# Values estimated by a neural network for real and hypothetical materials

Formula; Method; Remark; Refractive index at 633 nm
amorphous germanium tantalum oxide (Ge₀.₈₉Ta₀.₁₁O₂.₀₅₅); ML-r2SCAN with HSE06's shift; "a learned potential made the glass; this method failed a lab check"; 1.69
amorphous bismuth zinc strontium oxide (Bi₀.₆₈Zn₀.₂₅Sr₀.₀₇O₁.₃₄); ML-r2SCAN with HSE06's shift; "a learned potential made the glass; this method failed a lab check"; 2.29
amorphous tantalum zirconium oxide (Ta₀.₆₆Zr₀.₃₄O₂.₃₃); ML-r2SCAN with HSE06's shift; "a learned potential made the glass; this method failed a lab check"; 2.14
amorphous Mo81Si19 oxide; ML-r2SCAN with HSE06's shift; "a learned potential made the glass; this method failed a lab check"; 1.88
amorphous magnesium zirconium oxide (Mg₀.₅₃Zr₀.₄₇O₁.₄₇); ML-r2SCAN with HSE06's shift; "a learned potential made the glass; this method failed a lab check"; 1.98
amorphous germanium bismuth oxide (Ge₀.₉₁Bi₀.₀₉O₁.₉₅₅); ML-r2SCAN with HSE06's shift; "a learned potential made the glass; this method failed a lab check"; 1.70
amorphous indium gallium zinc silicon oxide (In₀.₄₇Ga₀.₂₈Zn₀.₁₄Si₀.₁₁O₁.₄₈₅); ML-r2SCAN with HSE06's shift; "a learned potential made the glass; this method failed a lab check"; 1.96
amorphous silicon scandium oxide (Si₀.₈₄Sc₀.₁₆O₁.₉₂); ML-r2SCAN with HSE06's shift; "a learned potential made the glass; this method failed a lab check"; 1.54
amorphous zinc calcium tungsten indium oxide (Zn₀.₄Ca₀.₃₂W₀.₂₁In₀.₀₇O₁.₄₅₅); ML-r2SCAN with HSE06's shift; "a learned potential made the glass; this method failed a lab check"; 1.95
amorphous Hf87Sc13 oxide; ML-r2SCAN with HSE06's shift; "a learned potential made the glass; this method failed a lab check"; 2.09
amorphous niobium potassium zinc oxide (Nb₀.₅₅K₀.₂₄Zn₀.₂₁O₁.₇₀₅); ML-r2SCAN with HSE06's shift; "a learned potential made the glass; this method failed a lab check"; 1.97
amorphous Al80Sr20 oxide; ML-r2SCAN with HSE06's shift; "a learned potential made the glass; this method failed a lab check"; 1.67
amorphous Ni87Al13 oxide; ML-r2SCAN with HSE06's shift; "a learned potential made the glass; this method failed a lab check"; 1.99
amorphous hafnium niobium oxide (Hf₀.₆₃Nb₀.₃₇O₂.₁₈₅); ML-r2SCAN with HSE06's shift; "a learned potential made the glass; this method failed a lab check"; 2.14
amorphous zirconium hafnium lanthanum oxide (Zr₀.₇₃Hf₀.₁₅La₀.₁₂O₁.₉₄); ML-r2SCAN with HSE06's shift; "a learned potential made the glass; this method failed a lab check"; 2.16
amorphous silicon aluminum barium oxide (Si₀.₅₅Al₀.₂₇Ba₀.₁₈O₁.₆₈₅); ML-r2SCAN with HSE06's shift; "a learned potential made the glass; this method failed a lab check"; 1.57